amorphous In72Sn16Zn7Ge5 oxide | ML-r2SCAN+rVV10 (remark: a learned potential made the glass) | ΔE_f -1.76 eV atom⁻¹
amorphous Zn18.4Ga14.7Sn8.8O58.1 | ML-r2SCAN+rVV10 (remark: a learned potential made the glass) | ΔE_f -1.78 eV atom⁻¹
amorphous Hf–Zr–O–N (33.4 at.% Hf, 4.6 at.% Zr, 34.1 at.% O and 27.9 at.% N) | ML-r2SCAN+rVV10 (remark: a learned potential made the glass) | ΔE_f -2.79 eV atom⁻¹
amorphous Ti28Hf17Te55 | ML-r2SCAN+rVV10 (remark: a learned potential made the glass) | ΔE_f -0.58 eV atom⁻¹
amorphous Nb22.9P2.4Ti2.4La1.8O70.6 | ML-r2SCAN+rVV10 (remark: a learned potential made the glass) | ΔE_f -2.90 eV atom⁻¹
amorphous SbPN (atomic ratio Sb:P:N = 67:6:27, 2.603 g/cc) | ML-r2SCAN+rVV10 (remark: a learned potential made the glass) | ΔE_f 0.23 eV atom⁻¹
amorphous Zn56Ge36Ir8 oxide | ML-r2SCAN+rVV10 (remark: a learned potential made the glass) | ΔE_f -1.69 eV atom⁻¹
amorphous Sn15.5Zn12.7W7O64.8 | ML-r2SCAN+rVV10 (remark: a learned potential made the glass) | ΔE_f -1.84 eV atom⁻¹